Estimates from a network trained on simulations (not simulated directly).

We ran ML-DFT (r2SCAN) on Al4Ir3PtSr2 (space group P6/mmm) and found that its permittivity at 633 nm (ε2) is 19.
We ran ML-r²SCAN+U shifted to the HSE06 gap on BiNi2O5 (space group Pbam) and found that its birefringence at 589 nm is 0.6.